Surrogate-model predictions

surrogate r²SCAN+rVV10 run on film of hexagonal Sr(101̄1) on tetragonal Y₂BiO₂(001) finished: W_sep = 2.03 J/m²
surrogate r²SCAN+rVV10 run on film of cubic PdCu₃(110) on cubic KZnF₃(110) (remark: this method failed a lab check: work of separation) finished: W_sep = 0.65 J/m²
surrogate r²SCAN+rVV10 run on Sr(111) on B-ended ReB2(0001) (rhenium diboride structure) (remark: this method has passed no lab check, and failed one on pairs that react) finished: W_sep = 2.35 J/m²
surrogate r²SCAN+rVV10 run on film of bcc V(110) on orthorhombic FeB(110) finished: W_sep = 5.27 J/m²
surrogate r²SCAN+rVV10 run on film of tetragonal MoO₂(100) on hexagonal Zr₅Si₃(101̄0) finished: W_sep = 3.05 J/m²
surrogate r²SCAN+rVV10 run on film of orthorhombic MoP₂(010) on cubic ZrB₁₂(100) finished: W_sep = 2.08 J/m²
surrogate r²SCAN+rVV10 run on film of TiSi₂(001) (Fddd) on orthorhombic YGe₃(010) finished: W_sep = 2.43 J/m²
surrogate r²SCAN+rVV10 run on film of tetragonal Nb₅Si₃(110) on fcc Pb(100) finished: W_sep = 2.37 J/m²